{"formula": "amorphous Ge5Si5Sb10S80 (at.%)", "xc": "ML-r2SCAN+D3", "remark": "a learned potential made the glass", "formation energy [eV/atom]": -0.13}
{"formula": "Ba0.5Sr0.5Zr0.25Ti0.75O3/KNbO3 on SrZr0.25Ti0.75O3(001)", "xc": "an ML model of a dielectric-dependent hybrid with spin–orbit coupling", "remark": "this method failed a lab check", "electron barrier from the first layer into the second [eV]": -0.61}
{"formula": "Pt3RuPd3MoY", "sg": "I4/mmm", "xc": "ML-r2SCAN meta-GGA", "bulk modulus [GPa]": 207}
{"formula": "Pt6Fe10C (1 1 0)", "sg": "I4/mmm", "xc": "an ML model of the study of adsorption in HSE06 (starting from r2SCAN+rVV10's structures)", "adsorption energy of S by HSE06 [eV]": -2.03}